{"formula": "KP5 (201)", "sg": "Pnma", "xc": "ML-r2SCAN meta-GGA", "surface energy σ [J m-2]": 0.24}